Within ML-hybrid DFT (HSE06), TlCa2Cl5 [Cmcm] is found to have an estimated band gap of 5.4 eV.
TbZrInFe2 [Cmmm, orthorhombic] was studied in ML-hybrid DFT (HSE06) (remark: 4f levels left out), where its estimated band gap equals 0.0 eV.
Within ML-hybrid DFT (HSE06), Ca4Al6CrO16 [I-4, tetragonal] is found to have an estimated band gap of 4.2 eV.
cubic Mn3B7O13I boracite was studied in ML-hybrid DFT (HSE06), where its estimated band gap equals 5.3 eV.
Al2Si2S7 [Imm2] was studied in ML-hybrid DFT (HSE06), where its estimated band gap equals 3.0 eV.
Within ML-hybrid DFT (HSE06), CsYSnI6 [P312, trigonal] is found to have an estimated band gap of 3.6 eV.
Within ML-hybrid DFT (HSE06), K2LiAlH6 [Fm-3m, cubic] is found to have an estimated band gap of 3.6 eV.
Within ML-DD-r2SCANH with spin-orbit coupling, LuCuSe2 [P3m1, trigonal] is found to have an estimated band gap of 2.0 eV.
Sr7Al4O13(O2)2 [Cm, monoclinic] was studied in ML-hybrid DFT (HSE06), where its estimated band gap equals 4.9 eV.
Rb2NaWO3F3 [Pna21, orthorhombic] was studied in ML-hybrid DFT (HSE06), where its estimated band gap equals 5.6 eV.
Within ML-hybrid DFT (HSE06), RbK2GdNb2O8 [P-3m1] is found to have an estimated band gap of 5.8 eV.
Within ML-hybrid DFT (HSE06), Li4Sn3O8 [R-3m, rhombohedral] is found to have an estimated band gap of 4.4 eV.
La2Sc2Zr3O12 [P-1, triclinic] was studied in ML-hybrid DFT (HSE06), where its estimated band gap equals 5.5 eV.
Ga4S3 [Pnnm, orthorhombic] was studied in ML-GW (G₀W₀@r2SCAN), where its estimated band gap equals 1.8 eV.
Ba2H6O6Ca [P21/c, monoclinic] was studied in ML-hybrid DFT (HSE06), where its estimated band gap equals 6.3 eV.
BaTi6O11 [Cmc21] was studied in ML-hybrid DFT (HSE06), where its estimated band gap equals 1.2 eV.